Estimated by a model fitted to DFT

compound	space group	case	method	migration enthalpy [eV]
ZnO	P63mc	interstitial S with charge -2, wurtzite	ML-r2SCAN	1.07